Estimated by a model fitted to DFT

Crystal  Theory  Work of interfacial separation [J/m2]
paraelectric BaAl2O4(0001) covered by cubic Si(111)  ML-predicted r²SCAN+rVV10  1.7